{"compound": "Y2Cu3Ag8Al6", "space_group": "R-3m", "method": "ML-DFT-r2SCAN", "K0 [GPa]": 105}